Q: What does an ML model of the study of a defect (r²SCAN, against HSE06's band edges, with one trapped carrier's self-interaction removed) give for interstitial Na in Na2ThTaBeNbO9 (P1) (remark: further charges may be stable)?
A: The defect formation energy for a midgap Fermi level, minimized over the allowed atomic chemical potentials is 0.13 eV.

Task: estimate the ML-r2SCAN result for Ba3YbTa2O9 (P-3m1).
Answer: ħω_p 0.96 eV

Task: estimate the ML-r2SCAN result for a (001)-oriented surface of NiPt12In3 (P4/mmm).
Answer: γ_surf 1.67 J/m2

Q: What does ML-r2SCAN give for amorphous P56Si33Mg11 oxide (remark: a learned potential made the glass)?
A: The low-frequency dielectric constant is 4.57.

Task: estimate the ML-r2SCAN result for potassium tetrahydridozincate (Pnma).
Answer: static dielectric constant κ 7.6

Task: estimate the ML-HSE06 result for vanadium substituting for Sn in stannous selenide (Pnma) (remark: further charges may be stable).
Answer: trap level E_t − E_v (0/+1) 0.08 eV

Task: estimate the ML-r²SCAN+rVV10 result for non-crystalline Sn33Ti31Sb36 (remark: a learned potential made the glass).
Answer: formation energy E_f -0.02 eV atom⁻¹

Task: estimate the ML-r²SCAN with HSE06's shift result for Hf17Sb49Se34 glass (remark: a learned potential made the glass; this method failed a lab check).
Answer: predicted optical band gap (Tauc) 0.86 eV